Surrogate-model predictions

{"formula": "monoclinic hafnia", "case": "Se-Lu pair (Se_O–Lu_Hf)", "xc": "ML-predicted HSE", "remark": "shallow levels aren't counted", "transition level below conduction band (+3/+1) [eV]": 4.28}
{"formula": "zinc-blende gallium arsenide", "sg": "F-43m", "case": "Na-O pair (Na_i–O_As)", "xc": "ML-estimated HSE", "remark": "shallow levels aren't counted", "transition level below conduction band (+2/0) [eV]": 0.89}
{"formula": "c-boron nitride", "case": "W-Li pair (W_B–Li_B)", "xc": "ML-predicted HSE", "remark": "shallow levels aren't counted", "transition level below conduction band (-1/-2) [eV]": 0.22}
{"formula": "wurtzite gallium nitride", "sg": "P63mc", "case": "B-B pair (B_Ga–B_Ga)", "xc": "surrogate HSE", "remark": "shallow levels aren't counted", "transition level below conduction band (+1/0) [eV]": 2.6}
{"formula": "2H-molybdenum disulphide", "sg": "P63/mmc", "case": "Nb-As pair (Nb_Mo–As_S)", "xc": "ML-predicted HSE", "remark": "shallow levels aren't counted", "transition level below conduction band (-1/-2) [eV]": 0.49}
{"formula": "β-silicon nitride", "sg": "P63/m", "case": "Li-Be pair (Li_i–Be_Si)", "xc": "ML-predicted HSE", "remark": "shallow levels aren't counted", "transition level below conduction band (0/-1) [eV]": 5.15}
{"formula": "4H-silicon carbide", "case": "Fe-Al pair (Fe_i–Al_C)", "xc": "estimated HSE", "remark": "shallow levels aren't counted", "transition level below conduction band (0/-1) [eV]": 0.33}
{"formula": "c-indium(III) oxide", "case": "Sc-N pair (Sc_In–N_O)", "xc": "estimated HSE", "remark": "shallow levels aren't counted", "transition level below conduction band (+2/+1) [eV]": 0.92}
{"formula": "zinc-blende cadmium telluride", "sg": "F-43m", "case": "Si-La pair (Si_Cd–La_Cd)", "xc": "ML-estimated HSE", "remark": "shallow levels aren't counted", "transition level below conduction band (+3/+1) [eV]": 0.51}
{"formula": "monoclinic zirconium dioxide", "sg": "P21/c", "case": "Ta-Li pair (Ta_Zr–Li_Zr)", "xc": "ML-predicted HSE", "remark": "shallow levels aren't counted", "transition level below conduction band (-2/-3) [eV]": 0.03}
{"formula": "sapphire (aluminum oxide)", "case": "S-Hf pair (S_O–Hf_Al)", "xc": "estimated HSE", "remark": "shallow levels aren't counted", "transition level below conduction band (+5/+3) [eV]": 7.91}
{"formula": "cuprite copper(I) oxide", "case": "Nb-Nb pair (Nb_Cu–Nb_Cu)", "xc": "ML-estimated HSE", "remark": "shallow levels aren't counted", "transition level below conduction band (+3/+2) [eV]": 1.76}